Surrogate-model predictions

| crystal | symmetry | system | method | result |
|---|---|---|---|---|
| beta-Ga2O3 | C2/m | interstitial C next to interstitial Cr | surrogate HSE06 | binding energy (positive if they attract) (C_i(+1) + Cr_i(+1) → C_i–Cr_i(+2)) 0.4 eV |
| wurtzite ZnO | - | C on Zn's site next to S on O's site | ML-HSE06 | E_B (neutral) 1.13 eV |
| rhombohedral LaAlO3 | - | B on Al's site next to F on O's site | ML-predicted HSE06 | binding energy (positive if they attract) (between neutral defects) 0.47 eV |
| zinc-blende GaAs | - | Sr substituting for Ga paired with substitutional F on the As site at nearest-neighbour distance | surrogate HSE06 | binding energy (positive if they attract) (between neutral defects) 2.44 eV |
| monoclinic ZrO2 | - | nearest-neighbor pair of a Nb_Zr substitution and Ba substituting for Zr | ML-predicted HSE06 | stabilization energy of the pair in Ba_Zr(-2) + Nb_Zr(0) → Ba_Zr–Nb_Zr(-2) 0.2 eV |
| 2H-WS2 | P63/mmc | nearest-neighbour pair of substitutional Fe on the W site and the S monovacancy | surrogate HSE06 | binding energy, neutral complex from neutral partners 0.31 eV |
| 4H-SiC | - | Be on Si's site next to Sb on C's site | ML-estimated HSE06 | binding energy (positive if they attract) (Be_Si(-2) + Sb_C(+1) → Be_Si–Sb_C(-1)) 2.25 eV |
| zinc-blende CdTe | - | interstitial Cu atom in the first coordination shell of substitutional I on the Te site | ML-HSE06 | binding energy for I_Te(+1) + Cu_i(+1) + 2 e⁻ → I_Te–Cu_i(0) -0.1 eV |
| bixbyite In2O3 | Ia-3 | interstitial H next to a N_i interstitial | ML-HSE06 | complex binding energy with E_F at the conduction band's bottom 1.51 eV |
| corundum (Al2O3) | - | 1NN complex of the H_i defect with the P_O substitutional defect | ML-estimated HSE06 | binding energy (positive if they attract) (P_O(+1) + H_i(+1) → P_O–H_i(+2)) 0.36 eV |
| sphalerite ZnSe | - | Mg_Zn-Si_Zn complex | ML-estimated HSE06 | binding energy (positive if they attract) (between neutral defects) 0.2 eV |
| bulk hexagonal BN | - | yttrium at a boron site beside a Sr_B substitution | surrogate HSE06 | binding energy (Fermi level at mid-gap) 0.88 eV |
| Hf0.5Zr0.5O2 in hafnia's polar orthorhombic form, with Hf and Zr in alternate (001) planes | - | 1NN complex of Ag substituting for Zr with Mg occupying one Hf site | ML-predicted HSE06 | neutral-state association energy 1.31 eV |
| diamond cubic Si | Fd-3m | nearest-neighbor pair of interstitial Ni and a Na atom at an interstitial site | ML-predicted HSE06 | Fermi-level-dependent binding energy at the conduction band's bottom 0.06 eV |
| wurtzite AlN | - | nearest-neighbor pair of Li on the Al site and substitutional As on the N sublattice | estimated HSE06 | binding energy (positive if they attract) (between neutral defects) 2.94 eV |
| monoclinic HfO2 | P21/c | Hf vacancy next to interstitial Na | ML-predicted HSE06 | charge-conserving binding energy for v_Hf(-2) + Na_i(+1) → v_Hf–Na_i(-1) 2.96 eV |
| bixbyite Y2O3 | - | complex of Ga on the O sublattice and substitutional C on the O site at nearest-neighbour separation | ML-HSE06 | binding energy (positive if they attract) (between neutral defects) 2.87 eV |
| litharge-type SnO | - | Cd_Sn substitution paired with the Sn vacancy | surrogate HSE06 | binding energy at E_F = the conduction band's bottom -0.02 eV |
| wurtzite GaN | P63mc | Li occupying one Ga site adjacent to a single Sn atom replacing Ga | ML-estimated HSE06 | fixed-charge binding energy for Li_Ga(0) + Sn_Ga(+1) → Li_Ga–Sn_Ga(+1) 0.26 eV |
| A-type La2O3 | - | C on La's site next to Ti on La's site | surrogate HSE06 | neutral complex dissociation energy 1.49 eV |
| rutile SnO2 | P42/mnm | vacancy on the Sn sublattice adjacent to Mn on the Sn sublattice | estimated HSE06 | binding energy (positive if they attract) (Mn_Sn(0) + v_Sn(-1) → Mn_Sn–v_Sn(-1)) 1.28 eV |
| rutile TiO2 | P42/mnm | Ca on Ti's site next to Nb on Ti's site | surrogate HSE06 | fixed-charge binding energy for Ca_Ti(-2) + Nb_Ti(+1) → Ca_Ti–Nb_Ti(-1) 0.11 eV |
| InGaZnO4 | P2/m | substitutional Ga on the Zn sublattice paired with In replacing a Zn atom, an ordered alloy | ML-estimated HSE06 | binding energy of the neutral pair -0.37 eV |
| diamond-cubic Ge | Fd-3m | interstitial F atom next to Cl occupying one Ge site | ML-predicted HSE06 | binding energy of the pair in charge state 0 1.15 eV |
| α-quartz SiO2 | - | Al_Si-Li_i complex | ML-estimated HSE06 | energy lowering upon pairing, Al_Si(0) + Li_i(+1) → Al_Si–Li_i(+1) 0.27 eV |
| SiGe, ordered as zinc blende (the real alloy is random) | - | complex of carbon in place of one germanium atom and nickel substituting for silicon | ML-estimated HSE06 | neutral binding energy 0.47 eV |
| diamond | - | extra, interstitial K atom beside Sn on the C site | surrogate HSE06 | binding energy (positive if they attract) (between neutral defects) -0.07 eV |